# Surrogate-model predictions for possibly hypothetical materials

tetragonal Ca-Al compound CaAl (I41/a, No. 88) / ML-r2SCAN / resistivity at 300 K: 57 μΩ cm
trigonal Nb3Ca6TeSe5S3 (P-3m1, No. 164) / ML-r2SCAN / resistivity at 300 K: 98 μΩ cm
Ba2NiIn (Cm) / ML-PBEsol / resistivity at 300 K: 86 μΩ cm
NdPdSb (Pnma) / ML-r2SCAN / resistivity at 300 K: 68 μΩ cm
NbVRh2 (P4/mmm) / ML-r2SCAN / resistivity at 300 K: 19 μΩ cm
orthorhombic V4Ge2C (Pmma, No. 51) / ML-r2SCAN / resistivity at 300 K: 65 μΩ cm
tetragonal scandium iron aluminum boride (Sc2FeAl5B2) (P4/mbm, No. 127) / ML-PBEsol / resistivity at 300 K: 54 μΩ cm
tetragonal Sn (I41/amd, No. 141) / ML-r2SCAN / resistivity at 300 K: 10 μΩ cm
ScPd2Si2 (I4/mmm) / ML-PBEsol / resistivity at 300 K: 16 μΩ cm
hexagonal iridium tin antimonide (Ir2SnSb2) (P63/mmc, No. 194) / ML-r2SCAN / resistivity at 300 K: 24 μΩ cm
tetragonal yttrium carbide (Y2C) (P42/mnm, No. 136) / ML-r2SCAN / resistivity at 300 K: 66 μΩ cm
tetragonal cobalt magnesium silicide (Co4Mg3Si) (P4/mmm, No. 123) / ML-PBEsol / resistivity at 300 K: 10 μΩ cm
tetragonal barium iridium oxide (BaIr2O5) (P4/mmm, No. 123) / ML-r2SCAN / resistivity at 300 K: 34 μΩ cm
monoclinic Ir2Ag4CoCaBa5 (C2/m, No. 12) / ML-PBEsol / resistivity at 300 K: 72 μΩ cm
trigonal Pt6Co2GaTi2Zr2 (P3m1, No. 156) / ML-r2SCAN / resistivity at 300 K: 68 μΩ cm
rhombohedral Sc-Ir-Ag compound Sc3Ir2Ag (R-3m, No. 166) / ML-r2SCAN / resistivity at 300 K: 14 μΩ cm
cubic Er-Ni-Sn compound Er4Ni7Sn6 (Im-3m, No. 229) / ML-r2SCAN / resistivity at 300 K: 44 μΩ cm
Nb4ReN2 (I4/mmm) / ML-r2SCAN / resistivity at 300 K: 29 μΩ cm
tetragonal potassium indium bismuth arsenide (K2In2BiAs) (P4/nmm, No. 129) / ML-r2SCAN / resistivity at 300 K: 54 μΩ cm
tetragonal Ga3Cu2SiMo4Pd7 (P4mm, No. 99) / ML-r2SCAN / resistivity at 300 K: 21 μΩ cm
Er2GeTe (C2/c) / ML-r2SCAN / resistivity at 300 K: 33 μΩ cm
ScSi (Pnma) / ML-r2SCAN / resistivity at 300 K: 20 μΩ cm
tetragonal samarium palladium germanide (SmPd2Ge2) (P4/nmm, No. 129) / ML-r2SCAN / resistivity at 300 K: 30 μΩ cm
orthorhombic cobalt germanide (Co2Ge) (Fddd, No. 70) / ML-PBEsol / resistivity at 300 K: 48 μΩ cm
Dy2Al3Ge4 (Cmce) / ML-r2SCAN / resistivity at 300 K: 35 μΩ cm
Ca2SnGe2 (P4/mbm) / ML-PBEsol with spin–orbit coupling / resistivity at 300 K: 37 μΩ cm
orthorhombic Nb-Ru compound NbRu2 (Immm, No. 71) / ML-PBEsol with spin–orbit coupling / resistivity at 300 K: 22 μΩ cm
orthorhombic Nb-V-Mo compound NbVMo (Imma, No. 74) / ML-r2SCAN / resistivity at 300 K: 16 μΩ cm
La2Zn2BN3 (Pmma) / ML-r2SCAN / resistivity at 300 K: 42 μΩ cm
PtSi (P-3m1) / ML-r2SCAN / resistivity at 300 K: 16 μΩ cm
trigonal nickel selenide (NiSe2) (P-3m1, No. 164) / ML-PBEsol with spin–orbit coupling / resistivity at 300 K: 26 μΩ cm
monoclinic Si2Ag5As4Se14 (P21/c, No. 14) / ML-PBEsol / resistivity at 300 K: 145 μΩ cm